Predictions of a model fitted to DFT for possibly hypothetical materials (not calculations).

## Mg4Se3S (Pm-3m), (211) surface
ML-r2SCAN+rVV10 results
surface energy: 0.77 J/m2